Approximate values from a learned model for known or invented materials (not simulated directly).

Crystal & Symmetry & Case & Theory & Ionization energy [eV] \\
\hline
Ca7Y4Pt7O26 & P-4m2 & (001) slab & ML-DFT-r2SCAN & 3.49 \\
LiCa3SiTe4I3 & P63 & (10-10) slab & ML-DFT-r2SCAN & 5.52 \\
BaFeO3 & Cmcm & (100) slab & ML-DFT-r2SCAN & 4.38 \\
Cs2RbBr3 & P-3m1 & (01-12) slab & ML-r2SCAN+rVV10 & 5.87 \\
MgZn2TeO6 & C2/c & (11-2) slab & ML-DFT-r2SCAN & 6.86 \\
RbGeH3 & Pnma & (210) slab & ML-DFT-r2SCAN & 4.56 \\
K2NaPaGe14Se20 & P21/c & (010) slab & ML-r2SCAN+rVV10 & 4.84 \\
Y3NbO7 & P-1 & (110) slab & ML-DFT-r2SCAN & 6.42 \\
ordered Ga0.2Al0.8N & P63mc & (21-30) slab & ML-DFT-r2SCAN & 5.77 \\
CuInSe2 & I-42d & (110) slab & ML-DFT-r2SCAN & 5.09 \\
Sr4Ga2HgSe4S4 & Pnma & (110) slab & ML-DFT-r2SCAN & 5.22 \\
beta-NaTiO(PO4) & - & (210) slab & ML-DFT-r2SCAN & 6.85 \\